Compound & Space group & Theory & Imaginary part of the interband dielectric function at 3 eV \\
\hline
tetragonal intermetallic RuRh$_4$CuPd$_2$ & P4/mmm & ML-r²SCAN & 14.3 \\
orthorhombic CaMg$_2$ZnSn$_2$IrPd$_3$ & Pmc2$_1$ & ML-r²SCAN & 9.5 \\
LaAg8Mg4 & Imm2 & ML-r²SCAN & 5.47 \\
tetragonal strontium indium silicide (SrInSi) & I4/mmm & ML-r²SCAN & 13.7 \\
hexagonal intermetallic LaPd$_2$Rh & P6$_3$/mmc & ML-r²SCAN & 16.1 \\
rhombohedral intermetallic Mg$_4$Pd$_2$PtAg & R$\bar{3}$m & ML-r²SCAN & 6.63 \\
tetragonal intermetallic Ti$_5$Fe$_4$Mo$_4$Ir$_9$ & P4/mmm & ML-r²SCAN & 28.3 \\
monoclinic Mn$_3$Nb$_3$Zn$_2$SnRu$_3$ & Cm & ML-r²SCAN & 23.4 \\
orthorhombic Rh$_6$GeB$_2$ & Immm & ML-r²SCAN & 12.7 \\
orthorhombic intermetallic Ba$_5$Sr$_{10}$Mg$_6$Zn$_3$ & Amm2 & ML-r²SCAN & 3.80 \\
rhombohedral La$_2$Mg$_6$GeTe$_3$S$_3$ & R$\bar{3}$m & ML-r2SCAN+rVV10 & 5.70 \\
Sc6SnGe2S3 & C2/m & ML-r²SCAN & 10.0 \\